barium platinum oxide Ba2Pt3O9 [I23], neutral barium vacancy, Ba-rich growth conditions by ML-r2SCAN => formation energy 8.80 eV
lithium niobium nitride LiNb15N16 [Fmm2], neutral nitrogen vacancy, N-rich growth conditions by ML-r2SCAN => formation energy 1.91 eV
Ca2TiWO6 [P21/c], neutral O vacancy, O-rich by ML-r2SCAN => formation energy 5.92 eV
ordered W0.5Mo0.5S2 [P-6m2], neutral tungsten vacancy, W-rich growth conditions by ML-r2SCAN+rVV10 => formation energy 6.94 eV
Ag3Sc3HfSe8 [R-3m], neutral Se vacancy, Se-rich by ML-r2SCAN => formation energy 2.78 eV
Cd-Ag-Al compound Cd4Ag11Al [I4/mmm], neutral cadmium vacancy, Cd-rich growth conditions by ML-r2SCAN => formation energy 0.75 eV
cubic spinel NiRh2O4, neutral oxygen vacancy, O-rich growth conditions by ML-PBE0 => formation energy 3.19 eV
Co-Bi-Au compound CoBi4Au [P6_3/mmc], neutral bismuth vacancy, Bi-rich growth conditions by ML-r2SCAN => formation energy 0.83 eV